tetragonal Al₆IrPd (I4/mmm), Pd and Al on each other's sites, charge: 0
functional: ML-DFT (r2SCAN)
energy to exchange two nearby atoms: 0.76 eV

rhombohedral BaSn(BO₃)₂ (R3̄), Ba and Sn on each other's sites, charge: 0
functional: ML-DFT (r2SCAN)
energy to exchange two nearby atoms: 5.44 eV

SiAl3 (Pm-3m), Al and Si on each other's sites, charge: 0
functional: ML-DFT (r2SCAN)
energy to exchange two nearby atoms: 0.15 eV

monoclinic YbSiO₃ (C2/c), Si and Yb on each other's sites, charge: 0
functional: ML-r2SCAN+U
energy to exchange two nearby atoms: 5.01 eV

cubic Nb₃Al₂C (P4₁32), Al and Nb on each other's sites, charge: 0
functional: ML-DFT (r2SCAN)
energy to exchange two nearby atoms: 2.80 eV

tetragonal MgFeCrO₄ (P4₁22), Fe and Mg on each other's sites, charge: 0
functional: ML-DFT (r2SCAN)
energy to exchange two nearby atoms: 0.51 eV

Pt3Tl2 (P63/mmc), Pt and Tl on each other's sites, charge: 0
functional: ML-DFT (r2SCAN)
energy to exchange two nearby atoms: 2.03 eV

triclinic C₁₀H₁₂N₄O₅S (P1), C and N on each other's sites, charge: 0
functional: ML-DFT (r2SCAN)
energy to exchange two nearby atoms: 0.82 eV

hexagonal PdIn₆Sb₂ (P6̄2m), Sb and Pd on each other's sites, charge: 0
functional: ML-DFT (r2SCAN)
energy to exchange two nearby atoms: 1.05 eV

monoclinic La₂Gd₂Al₂O (Cm), La and Al on each other's sites, charge: 0
functional: ML-DFT (r2SCAN)
energy to exchange two nearby atoms: 2.46 eV

hexagonal TiCoP (P6̄2m), Co and Ti on each other's sites, charge: 0
functional: ML-DFT (r2SCAN)
energy to exchange two nearby atoms: 2.79 eV

tetragonal Sc₄PdAg₃ (P4/mmm), Ag and Pd on each other's sites, charge: 0
functional: ML-DFT (r2SCAN)
energy to exchange two nearby atoms: -0.02 eV

hexagonal SrAl(BO₃)Br₂ (P6̄2c), Al and B on each other's sites, charge: 0
functional: ML-DFT (r2SCAN)
energy to exchange two nearby atoms: 2.75 eV

orthorhombic CoMoThO₆ (P2₁2₁2), Co and Th on each other's sites, charge: 0
functional: ML-r2SCAN+U+rVV10
energy to exchange two nearby atoms: 1.95 eV

YP3O9 (C2221), Y and O on each other's sites, charge: 0
functional: ML-DFT (r2SCAN)
energy to exchange two nearby atoms: 9.09 eV

tetragonal Zr₂MoCo (P4/mmm), Mo and Co on each other's sites, charge: 0
functional: ML-DFT (r2SCAN)
energy to exchange two nearby atoms: 0.53 eV